Ni₂Ag₇BiRhSe₁₀ [P2/m] by ML-DFT (r2SCAN) -> imaginary part of the interband dielectric function at 2 eV 12.8
Ta₂GeLa [P6₃/mmc] by ML-DFT (r2SCAN) -> minimum unscreened ħω_p over polarizations 2.71 eV
Ta₂CrCo₃ [R-3m] by ML-DFT-PBEsol -> volume 12.5 A^3/atom
Sn₂H₂₀CuLa₂Tl₆O₂₂P₆ [P-1] by ML-r2SCAN+rVV10 -> transverse wave speed cT 1.53 km s⁻¹